Machine-learning estimates, not calculations

InGaZnO4 (P2/m), nearest-neighbour configuration of Hf on the Zn sublattice and substitutional Zr on the Zn site, an ordered alloy / ML-estimated HSE06 / binding energy for all-neutral constituents -0.63 eV
monoclinic HfO2 (P21/c), extra, interstitial oxygen atom beside phosphorus substituting for oxygen / surrogate HSE06 / equilibrium binding energy at the host's own trapped hole's level 0.16 eV
monoclinic Ga2O3, Al substituting for Ga next to substitutional N on the O sublattice / ML-estimated HSE06 / pair binding energy (Al_Ga(0) + N_O(-1) → Al_Ga–N_O(-1)) -0.24 eV
silicon, Ga at a site normally held by Si adjacent to Al substituting for Si / surrogate HSE06 / binding energy (Fermi level at the valence band's top) 0.6 eV
hexagonal BN, C_N-Na_B complex / ML-HSE06 / reaction energy gain for C_N(+1) + Na_B(0) + h⁺ → C_N–Na_B(+2) 3.76 eV
bulk 2H-MoS2, Sn on Mo's site next to interstitial Ni / estimated HSE06 / energy gain upon Sn_Mo(-1) + Ni_i(+1) → Sn_Mo–Ni_i(0) 0.8 eV
zinc-blende GaAs, Be at a Ga site next to a Hf_Ga substitution / ML-estimated HSE06 / pair binding energy at total charge 0 0.32 eV
cubic CdTe, Ag_Cd-Zr_Cd complex / ML-HSE06 / neutral complex dissociation energy 1.78 eV